| Crystal | Symmetry | System | Functional | Migration energy ΔE_m [eV] |
|---|---|---|---|---|
| monoclinic BiSbTe3 | No. 10 | vacancy-mediated Te self-diffusion, ion charge: 1, path: the easiest | ML-r²SCAN on a learned potential's paths | 1.07 |
| orthorhombic Ca2CuIr4Ge4 | No. 63 | vacancy-mediated Ca self-diffusion, path: the easiest | ML-r²SCAN on a learned potential's paths | 1.76 |
| hexagonal UAuGe | No. 194 | vacancy-mediated U self-diffusion, path: the easiest | ML-r²SCAN on a learned potential's paths | 1.93 |
| cubic Co7RhSi16 | No. 225 | interstitial Si (Si_i) diffusion, path: the easiest | ML-r²SCAN on a learned potential's paths | 1.77 |